Neural-network predictions for real and hypothetical materials (not calculations)

We ran ML-HSE on Fe on the Ca site (Fe_Ca) in orthorhombic Ca2BiVO6 [Cmc2_1, #36] (remark: further charges may be stable) and found that its (+/0) defect level above the top of the valence band is 1.94 eV.
We ran ML-r2SCAN with HSE06 band edges on N on O's site in Ba2MgSi2O7 [P-421m] (remark: further charges may be stable) and found that its (+/0) defect level above the top of the valence band is 0.94 eV.
We ran ML-DD-RSH-CAM on Sb on the Sn site (SbSn) in orthorhombic Zn2SnO4 [Imma, #74] (remark: further charges may be stable) and found that its (+/0) defect level above the top of the valence band is 4.27 eV.
When P on the Se site (PSe) in tetragonal Cu2GaAlSe4 [I-42m, #121] is calculated with ML-r2SCAN with HSE06 band edges (remark: further charges may be stable), the (+/0) defect level above the top of the valence band is 0.02 eV.
We ran ML-HSE on Ba on the Cs site (BaCs) in rhombohedral Cs3BO3 [R-3c, #167] (remark: further charges may be stable) and found that its (+/0) defect level above the top of the valence band is 3.73 eV.
When F on O's site in HfMo2O8 [C2/c] is calculated with ML-r2SCAN with HSE06 band edges (remark: further charges may be stable), the (+/0) defect level above the top of the valence band is 3.35 eV.
We ran ML-r2SCAN with HSE06 band edges on an O vacancy defect (VO) in monoclinic K4Mg2OSe3 [Cm, #8] (remark: further charges may be stable) and found that its (+/0) defect level above the top of the valence band is 2.17 eV.
When C on O's site in Ba2SrWO6 [C2/m] is calculated with ML-r2SCAN with HSE06 band edges (remark: further charges may be stable), the (+/0) defect level above the top of the valence band is 3.13 eV.
We ran ML-HSE on W on the Nb site (WNb) in monoclinic YNbO4 [C2/c, #15] (remark: further charges may be stable) and found that its (+/0) defect level above the top of the valence band is 3.90 eV.
When Zr on the Sc site (ZrSc) in orthorhombic BaSc2Te4 [Pnma, #62] is calculated with ML-r2SCAN+rVV10 with HSE06 band edges (remark: further charges may be stable), the (+/0) defect level above the top of the valence band is 0.87 eV.
We ran ML-r2SCAN with HSE06 band edges on Sr on the Mg site (SrMg) in tetragonal SrMg3TiN4 [I4_1/a, #88] (remark: further charges may be stable) and found that its (+/0) defect level above the top of the valence band is 0.42 eV.
We ran ML-DD-RSH-CAM on Cl on the O site (ClO) in trigonal Ag2GaAlO4 [P-3m1, #164] (remark: further charges may be stable) and found that its (+/0) defect level above the top of the valence band is 3.09 eV.